Learned estimates of DFT results for real and hypothetical materials (not calculations)

We ran ML-r²SCAN+rVV10 on Ti(0001) on Ca-ended CaSnO3(010) (orthorhombic perovskite structure) (remark: this method failed a lab check) and found that its work of separation is 2.37 J/m².